Estimated by a model fitted to DFT

When the complex formed by a substitutional Li impurity at the Ce site and a substitutional Ge impurity at the Ce site in fluorite ceric oxide is calculated with estimated hybrid DFT (HSE06), the binding energy (positive if they attract) (Ge_Ce(0) + Li_Ce(+1) → Ge_Ce–Li_Ce(+1)) is 0.82 eV.
When the S_C–Sb_C pair in 4H-SiC (P6_3mc) is calculated with ML-estimated hybrid DFT (HSE06), the binding energy (positive if they attract) (S_C(0) + Sb_C(+1) + e⁻ → S_C–Sb_C(0)) is 0.07 eV.
When the Si_O–N_i pair in baddeleyite-type HfO2 is calculated with ML-hybrid DFT (HSE06), the binding energy (positive if they attract) (Si_O(+6) + N_i(+2) → Si_O–N_i(+8)) is -1.59 eV.
We ran estimated hybrid DFT (HSE06) on F on As's site next to Fe on Ga's site in zinc-blende GaAs (F-43m) and found that its binding energy (positive if they attract) (Fermi level at the valence band's top) is 0.77 eV.
When the V_O–Cu_i pair in α-Al2O3 is calculated with surrogate hybrid DFT (HSE06), the binding energy (positive if they attract) (v_O(0) + Cu_i(+1) → v_O–Cu_i(+1)) is 1.93 eV.
When a vacancy of N next to interstitial Cl in wurtzite AlN (P63mc) is calculated with estimated hybrid DFT (HSE06), the binding energy (positive if they attract) (Fermi level at mid-gap) is 1.72 eV.